Surrogate-model predictions

We ran ML-predicted HSE06 on a Fe atom occupying a Sr site beside Cd on the Ti site in tetragonal SrTiO3 (remark: shallow levels aren't counted) and found that its -2/-3 level, VBM-referenced is 3.07 eV.